Estimated by a model fitted to DFT

Compound	Method	Remark	Work of separation per unit area [J m-2]
bcc Na(100) on ilmenite-type CaSnO3(10-14)	estimated r2SCAN+rVV10	this method failed a lab check: work of separation	0.94
cubic ZrB12(111) on cubic Ir(100)	estimated r2SCAN+rVV10	-	5.69
I4/mcm Nb5Si3(100) on I4/mcm Mo5Ge3(100)	estimated r2SCAN+rVV10	-	3.91
Im-3m Na(111) on P4/mmm CoPt(101)	estimated r2SCAN+rVV10	-	1.76
tetragonal Zr2Ni(101) on rhombohedral Y2C(10-14)	estimated r2SCAN+rVV10	-	2.26
fcc Pb(110) on tetragonal CuAlS2(110)	estimated r2SCAN+rVV10	this method failed a lab check: work of separation	0.53
bcc W(110) on bcc Li(111)	estimated r2SCAN+rVV10	-	2.51
cubic KZnF3(110) on delafossite CuCrO2(1-102)	estimated r2SCAN+rVV10	-	1.01